Values estimated by a neural network for real and hypothetical materials:

GaN(10-10) contacted by α-FeSi2 by ML-r2SCAN with HSE06 band edges (remark: this method failed a lab check) → Schottky barrier height for electrons 0.7 eV
Ru2TiO8 in Cm, (11-2) surface by ML-r2SCAN+rVV10 → vacuum work function 6.4 eV
a-Zr0.76Hf0.13Ti0.11O2 by ML-r2SCAN+rVV10 (remark: a learned potential made the glass) → material density 5.9 g/cm^3
Pb2PdEu in Cmcm, (130) surface by ML-PBEsol → vacuum work function 3.7 eV
Ga2B2Pb5O12 in P1 by ML-r²SCAN → predicted band gap Eg 2.3 eV
TiTaB in P-6m2, (11-22) surface by ML-r²SCAN → vacuum work function 4.1 eV
Rh7GaCu4Ni4 in P4/mmm, V_Cu[0], Cu-rich by ML-r²SCAN → E_f 1.4 eV
Bi2Te3 in R-3m, (0001) surface, from the bulk band edges by ML-HSE06 → ionization potential 5.3 eV